Calculated results with some random noise added

monoclinic HfO2, single Cu interstitial and a single In atom replacing Hf on neighbouring sites by approximate HSE06 (remark: the host may rearrange around In_Hf–Cu_i(-2)) => 0/-2 level, VBM-referenced 4.72 eV
α-quartz SiO2 (P3221), P in place of one Si atom beside C at an O site by approximate HSE06 (remark: the host may rearrange around C_O–P_Si(+3); C_O–P_Si(+3) may not be converged) => reaction energy gain for C_O(+2) + P_Si(+1) → C_O–P_Si(+3) -1.74 eV
HfZrO4 (Pc), nearest-neighbour configuration of substitutional Si on the Hf site and interstitial O, an ordered alloy by approximate HSE06 (remark: the host may rearrange around O_i(+2)) => binding energy of the +2 complex 1.5 eV
α-Al2O3, N in place of one O atom by approximate HSE06 => ε(+3/+2) referenced to the valence band edge 0.95 eV